Sc5Sn3 deposited on AlGaN2(0001) was studied in ML-DFT-r2SCAN, where its interface energy E_int equals -0.10 J m-2. Within ML-r2SCAN with HSE06 band edges, HfOs deposited on Ge(110) (remark: this method failed a lab check) is found to have an n-type SBH of 0.43 eV. Ta in W at 550 K was studied in ML-DFT-r2SCAN, where its free energy of solute segregation to grain boundaries equals -0.22 eV. Within ML-r2SCAN+rVV10, Ag2CuAsN4 (No. 4) is found to have an estimated E_g of 0.54 eV. Within ML-DFT-r2SCAN, Zn2Al2S5 (No. 119) is found to have a m_h of 1.18 mₑ. The (111) facet of Na2CuAgBr4Cl4 (No. 13) was studied in ML-r2SCAN+rVV10, where its ionization potential equals 6.81 eV. Within ML-r2SCAN+rVV10, non-crystalline In2O3–SnO2–Al2O3 (50 mol% In2O3, 36.1 mol% SnO2, 13.9 mol% Al2O3) (remark: a learned potential made the glass) is found to have a mass per unit volume of 6.32 g cm⁻³. A neutral Rh vacancy in Rh3Pd2Se2 (C2/m) (Rh-rich) was studied in ML-DFT-r2SCAN, where its formation enthalpy equals 0.16 eV. Within ML-r2SCAN+rVV10, non-crystalline In63N19H18 (at.%, mass density 2.355 g cm⁻³) (remark: a learned potential made the glass) is found to have a Young's modulus of elasticity of 75 GPa. YNb3C3 (No. 51) was studied in ML-r2SCAN, quasi-harmonic to first order, where its α_V/3 at 300 K (r2SCAN) equals 5.5 10⁻⁶/K. Within ML-r2SCAN with HSE06's shift, amorphous Sr oxynitride with 22% N (remark: a learned potential made the glass; this method failed a lab check) is found to have an estimated Tauc gap of 2.40 eV. Within ML-DFT-r2SCAN, BaMgPdIn (No. 216) is found to have an estimated E_g of 0.00 eV. YRhTe3 (No. 107) was studied in ML-DFT-PBEsol, where its electrical resistivity at 300 K equals 72 μΩ cm. Within ML-r2SCAN+U, Cs4FeIrO6 (C2) is found to have an estimated E_g of 0.60 eV. Cu2MgO4 (No. 227) was studied in ML-r2SCAN+U, where its m_h equals 3.12 mₑ. Substitutional magnesium on the indium site in In3AlSb4 (No. 215) was studied in ML-DFT-HSE06 (remark: further charges may be stable), where its (0/1-) acceptor level above the valence band equals 0.03 eV.